Machine-learning estimates, not calculations

| Crystal | Theory | Remark | Ideal work of separation [J/m²] |
|---|---|---|---|
| Rh(111) bonded to FeB-type TiSi(001) | ML-estimated r2SCAN+rVV10 | this method has passed no lab check, and failed one on pairs that react | 4.47 |
| BaSe3(101)/ZnTe(111)B interface | ML-estimated r2SCAN+rVV10 | - | 0.43 |
| P4/mmm BaNb4O6(001) on Fm-3m Ir(110) | ML-estimated r2SCAN+rVV10 | - | 2.33 |
| Mg(0001)/SrGa4(101) interface | ML-estimated r2SCAN+rVV10 | - | 1.38 |
| AlB2-type YSi2(10-10)/K2SiF6(111) interface | ML-estimated r2SCAN+rVV10 | this method failed a lab check: work of separation | 0.18 |
| HfN(100)/InGaSb2(001) [zincblende (100)] interface | ML-estimated r2SCAN+rVV10 | this method failed a lab check: work of separation | 1.53 |
| AgMg(110) on TiSi(001) (FeB structure) | ML-estimated r2SCAN+rVV10 | this method has passed no lab check, and failed one on pairs that react | 1.9 |
| P213 RuSi(110) on P2/c GdTaO4(11-1) | ML-estimated r2SCAN+rVV10 | - | 0.77 |
| tetragonal MoO2(100)/orthorhombic CsPbBr3(010) interface | ML-estimated r2SCAN+rVV10 | this method failed a lab check: work of separation | 0.4 |
| P63/mmc Ti3Al(0001) on Pm-3m Ti3InN(100) | ML-estimated r2SCAN+rVV10 | - | 3.7 |
| Co2B(211)/Cr3C2(101) interface | ML-estimated r2SCAN+rVV10 | - | 4.42 |
| LaRu2(100)/ZnGa2S4(100) interface | ML-estimated r2SCAN+rVV10 | this method failed a lab check: work of separation | 2.28 |
| Be(10-10)/tetragonal PbTiO3(100) interface | ML-estimated r2SCAN+rVV10 | this method failed a lab check: work of separation | 1.85 |
| Cs2GeF6(110)/InGaSb2(100) [zincblende (110)] interface | ML-estimated r2SCAN+rVV10 | - | 0.3 |
| Ta3N5(001)/La2O2S(0001) interface | ML-estimated r2SCAN+rVV10 | - | 1.91 |
| SnO2(101)/Mg2Sn(111) interface | ML-estimated r2SCAN+rVV10 | - | 1.81 |
| Fd-3m PrPt2(100) on Pnma SrSnO3(010) | ML-estimated r2SCAN+rVV10 | this method failed a lab check: work of separation | 3.44 |
| Ru(10-11)/Nb3Au(110) interface | ML-estimated r2SCAN+rVV10 | - | 5.51 |
| Cu(001) bonded to B-type pentoxide-type Ta2O5(110) | ML-estimated r2SCAN+rVV10 | this method failed a lab check: a work of adhesion's change between two substrates | 1.09 |
| R-3c TeO3(10-11) on P63/mmc MgMoN2(0001) | ML-estimated r2SCAN+rVV10 | - | 4.42 |
| I4/mcm Ir3Si(001) on P63/mmc Ru(10-10) | ML-estimated r2SCAN+rVV10 | - | 5.5 |
| PdSi(101)/SiSe2(010) interface | ML-estimated r2SCAN+rVV10 | this method failed a lab check: work of separation | 0.56 |
| Pt2Si3(0001)/FePd(001) interface | ML-estimated r2SCAN+rVV10 | - | 3.95 |
| Nb3B2(110)/Bi(01-12) interface | ML-estimated r2SCAN+rVV10 | - | 2.89 |